{"formula": "orthorhombic Y5Cu3", "sg": "Pna21, no. 33", "xc": "ML-r2SCAN", "lowest plasma frequency [eV]": 1.49}
{"formula": "Fe2Au3Ag", "sg": "Cmmm", "xc": "ML-r2SCAN", "lowest plasma frequency [eV]": 4.97}
{"formula": "rhombohedral La2Y6Sb3MoO2", "sg": "R3, no. 146", "xc": "ML-r2SCAN", "lowest plasma frequency [eV]": 1.48}
{"formula": "monoclinic Ag4La3Pt", "sg": "Pm, no. 6", "xc": "ML-r2SCAN", "lowest plasma frequency [eV]": 2.52}
{"formula": "rhombohedral Ca4As3", "sg": "R-3m, no. 166", "xc": "ML-r²SCAN+rVV10", "lowest plasma frequency [eV]": 1.70}
{"formula": "monoclinic ZrFe3P2", "sg": "C2/m, no. 12", "xc": "ML-r2SCAN", "lowest plasma frequency [eV]": 1.28}
{"formula": "trigonal Sr3Ag2Au", "sg": "P-3m1, no. 164", "xc": "ML-r2SCAN", "lowest plasma frequency [eV]": 5.04}
{"formula": "monoclinic PdAuSe4", "sg": "C2/m, no. 12", "xc": "ML-r²SCAN+rVV10", "lowest plasma frequency [eV]": 3.91}